Surrogate-model predictions

## Sn(101) on a ScVO$_{4}$(100) substrate
surrogate r2SCAN+rVV10 results
remark: this method failed a lab check: work of separation
work of separation: 0.46 J/m^2

## P6/mmm LaGa2(10-12) on P21/m Pt6Si5(001)
surrogate r2SCAN+rVV10 results
work of separation: 2.65 J/m^2